{"formula": "ZnxCd1−xSe (x = 0.5)/In0.1875Al0.75Ga0.0625As0.125Sb0.875 heterojunction grown on Cd0.125Mg0.875Se(110)", "xc": "ML-HSE06 with spin–orbit coupling", "remark": "this method failed a lab check", "VBO (Zn0.5Cd0.5Se relative to In0.1875Al0.75Ga0.0625As0.125Sb0.875) [eV]": -1.46}
{"formula": "Al0.3125Ga0.6875As0.25P0.75/AlP heterojunction grown on GaAs(001)", "xc": "ML-HSE06 with spin–orbit coupling", "remark": "this method failed a lab check", "VBO (Al0.3125Ga0.6875As0.25P0.75 relative to AlP) [eV]": 0.52}
{"formula": "InAs/In0.1875Al0.8125As0.9375Sb0.0625 on InP(001)", "xc": "ML-HSE06 with spin–orbit coupling", "remark": "this method failed a lab check", "VBO (InAs relative to In0.1875Al0.8125As0.9375Sb0.0625) [eV]": 0.39}
{"formula": "InAs1−xPx (x = 0.625)/Al0.4375Ga0.5625As0.0625Sb0.9375 heterojunction grown on AlAs0.0625Sb0.9375(001)", "xc": "ML-HSE06 with spin–orbit coupling", "remark": "this method failed a lab check", "VBO (InAs0.375P0.625 relative to Al0.4375Ga0.5625As0.0625Sb0.9375) [eV]": -0.48}
{"formula": "InAs1−xPx (x = 0.6875)/In0.25Al0.6875Ga0.0625As heterojunction grown on InP(001)", "xc": "ML-HSE06 with spin–orbit coupling", "remark": "this method failed a lab check", "VBO (InAs0.3125P0.6875 relative to In0.25Al0.6875Ga0.0625As) [eV]": 0.04}
{"formula": "InSb/In0.5Al0.5As on InP(001)", "xc": "ML-HSE06 with spin–orbit coupling", "remark": "this method failed a lab check", "VBO (InSb relative to In0.5Al0.5As) [eV]": 1.43}
{"formula": "Si0.03125Ge0.875Sn0.09375/Si on Si0.25Ge0.75(001)", "xc": "ML-HSE06 with spin–orbit coupling", "remark": "this method failed a lab check", "VBO (Si0.03125Ge0.875Sn0.09375 relative to Si) [eV]": 0.84}
{"formula": "Ge/In0.3125Al0.1875Ga0.5P heterojunction grown on GaAs(001)", "xc": "ML-HSE06 with spin–orbit coupling", "remark": "this method failed a lab check", "VBO (Ge relative to In0.3125Al0.1875Ga0.5P) [eV]": 1.07}
{"formula": "GaAs1−xPx (x = 0.5)/AlxGa1−xAs (x = 0.9375) heterojunction grown on GaAs(001)", "xc": "ML-HSE06 with spin–orbit coupling", "remark": "this method failed a lab check", "VBO (GaAs0.5P0.5 relative to Al0.9375Ga0.0625As) [eV]": 0.40}
{"formula": "In0.125Ga0.875As0.6875P0.3125/Ge heterojunction grown on GaAs(001)", "xc": "ML-HSE06 with spin–orbit coupling", "remark": "this method failed a lab check", "VBO (In0.125Ga0.875As0.6875P0.3125 relative to Ge) [eV]": -0.65}
{"formula": "AlAs1−xSbx (x = 0.875)/AlAs1−xSbx (x = 0.5) heterojunction grown on AlAs0.9375Sb0.0625(001)", "xc": "ML-HSE06 with spin–orbit coupling", "remark": "this method failed a lab check", "VBO (AlAs0.125Sb0.875 relative to AlAs0.5Sb0.5) [eV]": 0.42}
{"formula": "GaP/AlAs0.625P0.0625Sb0.3125 heterojunction grown on GaAs(110)", "xc": "ML-HSE06 with spin–orbit coupling", "remark": "this method failed a lab check", "VBO (GaP relative to AlAs0.625P0.0625Sb0.3125) [eV]": -0.39}
{"formula": "InAs/CdxMg1−xSe (x = 0.3125) heterojunction grown on InP(110)", "xc": "ML-HSE06 with spin–orbit coupling", "remark": "this method failed a lab check", "VBO (InAs relative to Cd0.3125Mg0.6875Se) [eV]": 1.60}
{"formula": "Si0.8125Ge0.1875/Ge on Si0.59Ge0.41(001)", "xc": "ML-HSE06 with spin–orbit coupling", "remark": "this method failed a lab check", "VBO (Si0.8125Ge0.1875 relative to Ge) [eV]": -0.75}
{"formula": "InxGa1−xAs (x = 0.8125)/ZnxMg1−xSe (x = 0.1875) heterojunction grown on GaAs0.125Sb0.875(001)", "xc": "ML-HSE06 with spin–orbit coupling", "remark": "this method failed a lab check", "VBO (In0.8125Ga0.1875As relative to Zn0.1875Mg0.8125Se) [eV]": 1.48}
{"formula": "ZnxCd1−xSe (x = 0.4375)/Al0.5Ga0.5As0.25Sb0.75 heterojunction grown on InP(001)", "xc": "ML-HSE06 with spin–orbit coupling", "remark": "this method failed a lab check", "VBO (Zn0.4375Cd0.5625Se relative to Al0.5Ga0.5As0.25Sb0.75) [eV]": -1.35}
{"formula": "InAs1−xPx (x = 0.6875)/MgSe heterojunction grown on GaSb(001)", "xc": "ML-HSE06 with spin–orbit coupling", "remark": "this method failed a lab check", "VBO (InAs0.3125P0.6875 relative to MgSe) [eV]": 1.47}
{"formula": "AlAs/GaAs1−xPx (x = 0.25) heterojunction grown on GaAs(001)", "xc": "ML-HSE06 with spin–orbit coupling", "remark": "this method failed a lab check", "VBO (AlAs relative to GaAs0.75P0.25) [eV]": -0.52}
{"formula": "In0.0625Al0.5Ga0.4375As0.875P0.125/GaP heterojunction grown on GaAs0.5Sb0.5(001)", "xc": "ML-HSE06 with spin–orbit coupling", "remark": "this method failed a lab check", "VBO (In0.0625Al0.5Ga0.4375As0.875P0.125 relative to GaP) [eV]": -0.11}
{"formula": "GaAs1−xSbx (x = 0.8125)/In0.75Al0.25As0.5P0.5 heterojunction grown on InP(001)", "xc": "ML-HSE06 with spin–orbit coupling", "remark": "this method failed a lab check", "VBO (GaAs0.1875Sb0.8125 relative to In0.75Al0.25As0.5P0.5) [eV]": 1.01}
{"formula": "Al0.875Ga0.125P0.75Sb0.25/Ge on Si(001)", "xc": "ML-HSE06 with spin–orbit coupling", "remark": "this method failed a lab check", "VBO (Al0.875Ga0.125P0.75Sb0.25 relative to Ge) [eV]": -0.94}
{"formula": "In0.5Al0.5As/In0.6875Al0.3125As0.4375P0.5625 on In0.375Ga0.625As(001)", "xc": "ML-HSE06 with spin–orbit coupling", "remark": "this method failed a lab check", "VBO (In0.5Al0.5As relative to In0.6875Al0.3125As0.4375P0.5625) [eV]": 0.14}
{"formula": "Si1−xGex (x = 0.96875)/Si0.71875Ge0.15625Sn0.125 heterojunction grown on Si0.375Ge0.625(001)", "xc": "ML-HSE06 with spin–orbit coupling", "remark": "this method failed a lab check", "VBO (Si0.03125Ge0.96875 relative to Si0.71875Ge0.15625Sn0.125) [eV]": 0.40}
{"formula": "InxGa1−xAs (x = 0.3125)/InxAl1−xAs (x = 0.625) heterojunction grown on In0.625Ga0.375As(001)", "xc": "ML-HSE06 with spin–orbit coupling", "remark": "this method failed a lab check", "VBO (In0.3125Ga0.6875As relative to In0.625Al0.375As) [eV]": 0.29}